Estimates, from a fitted model

For each compound: ML-estimated band-gap energy [eV]; ML-estimated Debye temperature [kelvin]
Sn$_{0.43}$Ca$_{0.57}$Se = 1.2 240
Sr3Ag2Sn2Se8 = 1.6 200
LaNaO$_4$Ti = 4.1 480
AgGaSnSe4 = 1.6 190
O$_4$RuSb = 1.3 540
HfSe$_3$V = 0.55 220
KLuTe$_2$ = 2.5 180
Er$_2$Se$_4$Sr = 2.3 230
NiO$_6$PtYb$_2$ = 2.1 360
As$_2$Cs$_4$Mo$_5$O$_{22}$ = 3.3 250
FeO$_9$S$_3$Y = 3.3 390
Ti$_{0.25}$Ge$_{0.75}$O = 1.5 380
monoclinic Zr$_{0.01}$Re$_{0.99}$Te$_3$Br$_5$ (#4) = 1.1 120
MoO$_7$SZn$_2$ = 4.4 320
AsCsRb$_2$Se$_4$ = 2.1 130
Sb$_{0.3}$Ti$_{0.7}$S$_2$ = 0.9 290
Rb2SnBr1.94Cl4.06 = 3.5 140
Al$_{0.04}$Fe$_2$Co$_{0.96}$O$_4$ = 1.7 530
Bi$_{2.92}$Tl$_{0.02}$Li$_{1.01}$Se$_{1.73}$O$_{0.0256}$S$_{0.2944}$ = 0.43 160
Sn0.09Te0.28Pb0.91Se0.72 = 0.14 170
Cs$_2$IrNa$_2$O$_4$ = 1.1 220
GeK$_2$MgSe$_4$ = 2.7 200
AsBaCsSe$_4$ = 2.0 140
CFNaO$_3$Sr = 6.4 380
Cd$_3$O$_{10}$S$_3$ = 5.1 310
GaSbSCl4 = 3.3 160
Fe4O9.85S0.15Se3 = 2.8 360
Hg$_3$AsS$_4$Ni$_{0.02}$Br$_{0.98}$ = 2.4 160
Fe$_3$Ga$_3$Ho$_9$K$_2$S$_{22}$ = 1.5 270
Ba$_{0.1}$Bi$_{1.9}$Se$_3$ = 0.43 180
Ba2In9AgTe16 = 0.8 160
Pb6Re2ON6 = 1.1 170